Every entry in this file is a machine-learned estimate of what the listed functional would return, not a calculated or measured result. Some random noise has been added.

If you need the stepwise interstitial binding energy for the complex formed when a single Co interstitial joins the ZnV cluster in germanium (remark: all defects neutral), estimated HSE06 gives 2.7 eV.
System: the nearest-neighbour configuration of a single Ti atom replacing Ge and one H atom in place of a host Ge atom in Ge (Fd-3m) (remark: all defects neutral); functional: estimated HSE06; pair binding energy: about 1.38 eV.
This section concerns the V(110)/polar orthorhombic hafnia-type ZrO2(110) junction incorporating Mg at a coverage of 0.17 ML (remark: not checked against measurements), whose work of separation after relaxation in estimated r2SCAN is about 1.8 J/m2.
In the case of a layer of TiAl(101) on a substrate of Hf-ended orthorhombic perovskite-type SrHfO3(010) with 10.0 atoms/nm² of Mg sandwiched between them (remark: this method failed a lab check: a work of adhesion's change between two substrates), the impurity-modified work of separation from estimated r2SCAN+rVV10 is 0.96 J/m².
We consider the 1NN complex of an interstitial Cu atom with interstitial Fe in zinc-blende ZnSe, for which the estimated HSE06 binding energy (separated minus paired, all defects neutral) is about 0.65 eV.
Modelling an extra S atom between lattice sites where BaSi (relaxed from COD 2311051) meets Ge(111) (remark: an idealized interface) with estimated r2SCAN, one finds that the segregation energy (minimum dopant energy over interface sites minus its energy within the semiconductor) is -3.11 eV.
The table lists the estimated r2SCAN+rVV10 work of separation for Pd(001) in contact with rutile-type IrO2(110) across an interface containing 10.0 atoms/nm² of Cl (remark: this method has passed no lab check, and failed one on pairs that react) as about 1.31 J/m².
We report the estimated HSE06 pairwise binding energy for the W_i defect directly beside one Au atom in place of a host La atom in hexagonal La2O3 (remark: all defects neutral) as about 6.4 eV.
For the Ag(111)/baddeleyite-type HfO2(001) junction incorporating S at 12.0 atoms per nm² (remark: this method failed a lab check: a work of adhesion's change between two substrates), we find the estimated r2SCAN+rVV10 film-substrate work of separation (including relaxation, with the impurity remaining on the surface where it is more stable) to be 0.4 J/m2.
Within estimated HSE06, the pair binding energy (neutral charge states, negative if unbound) for one Au atom in an interstitial position in the first coordination shell of the B-on-Ge substitution in germanium comes to 0.5 eV.
Result for a complex of the Mo_i defect and a single Al atom replacing Hf at nearest-neighbour separation in hafnon, HfSiO4, estimated HSE06 level, pair binding energy (neutral charge states, negative if unbound): about 6.4 eV.
If estimated HSE06 is used for substitutional Be on the Al site in the first coordination shell of the As_O substitutional defect in α-Al2O3, the resulting neutral complex binding energy is 2.8 eV.
Using estimated HSE06, we find that the binding energy for an interstitial Sc atom as a nearest neighbour of the Al-on-Cd substitution in zinc-blende CdTe (remark: all defects neutral) is 0.7 eV.
For the interstitial binding energy (relative to the existing neutral cluster and a distant neutral interstitial, positive if bound) of germanium containing Zn at an interstitial site attached to a complex of one vacancy and four P on adjoining lattice sites, estimated HSE06 yields 4.1 eV.
